# Approximate values from a learned model for materials that may not exist (not simulated directly)

ML-r2SCAN+rVV10 run on Mo(110) on Ti2N(111) (anti-rutile structure) (remark: this method failed a lab check) finished: work of separation = 3.8 J/m²
ML-DFT (r2SCAN) run on melt-quenched amorphous germanium tungsten gallium oxide (W/(Ge+W+Ga) = 0.07, Ga/(Ge+W+Ga) = 0.07) (remark: a learned potential made the glass) finished: static relative permittivity = 6.1
ML-RPBE run on orthorhombic ZnAuNbTa (150) (Cmm2) finished: RPBE ΔE_ads(*H) = -0.7 eV
ML-DFT (r2SCAN) run on tetragonal Al2RhV (111) (P4/mmm) finished: r²SCAN ΔE_ads(S) = -2.5 eV
ML-DFT (r2SCAN) run on hexagonal LaC2 (10-12) (P6/mmm) finished: WF = 2.2 eV
ML-r2SCAN+rVV10 run on melt-quenched amorphous tin indium boron oxide (In/(Sn+In+B) = 0.08, B/(Sn+In+B) = 0.08) (remark: a learned potential made the glass) finished: ρ = 6.4 g/cc
ML-DFT (r2SCAN) run on melt-quenched amorphous Ga-Al-O-N (cation ratio Ga:Al = 86:14, N/(N+O) = 0.62) (remark: a learned potential made the glass) finished: static relative permittivity = 12
ML-r2SCAN+rVV10 run on monolayer SnO on TiC(100) finished: work per unit area to rigidly separate the interface = 0.8 J/m²
ML-DFT (r2SCAN) run on a-Ni–Al–B (61 at.% Ni, 16 at.% Al and 23 at.% B) (remark: a learned potential made the glass) finished: ρ = 7.1 g/cc
ML-DFT (r2SCAN) run on EuMn2As2 (P-3m1), (10-10) surface finished: WF = 2.7 eV
ML-DFT (r2SCAN) run on tetragonal Ir4Ti3ScGeSb3 (P-4m2) finished: formation enthalpy = -0.9 eV per atom
ML-HSE06 + spin-orbit coupling run on Ga0.875In0.125As/In0.125Al0.875As0.6875P0.3125 interface, (001) orientation, at the in-plane lattice constant of GaAs (remark: this method failed a lab check) finished: conduction-band edge of the second layer above that of the first layer = 0.2 eV